Estimates, from a fitted model

For each compound: ML-estimated formation enthalpy [eV atom⁻¹]; ML-estimated volume per atom [Å³/atom]
ThP2, -1.24 21.5
Sr2PrPaO6, -3.57 15.84
Th0.25U0.75O0.94, -2.82 15.89
Pu3Ga2Rh9Au4, -0.54 16.62
ThGe2S6, -1.02 24.7
CdU, 0.01 24.3
NpCl5, -1.77 28.1
CuU2SN5, -0.94 13.90
Li2O7U2, -3.07 12.61
ThBaTeSeO5, -2.49 18.49
PoBr2, -0.45 34.0
V2U2Li3I3O23, -1.81 13.97
PaI5, -1.01 43.4
Np2S5 [No. 15], -1.54 21.0
LiUO3, -3.18 12.62
Rb3NaAm6W2O17, -2.94 15.16
ThN2, -1.49 13.70
ThCs2I6, -1.66 46.6
UGeO5, -2.65 14.78
O4CaU, -3.44 13.30
Y2.91Th0.09Mn5O12, -2.83 11.55
UZr7AsP4, -1.32 18.68
Ca2La3Pa3Cu2O16, -3.31 13.50
Ni3PaI11, -0.55 35.0
NpCs9Fe6Br32, -1.36 34.2
AmAs, -1.46 25.6
AlTh3 [No. 223], -0.25 29.2
NpI4, -1.12 39.9
NpBaTe4 [No. 12], -1.24 34.2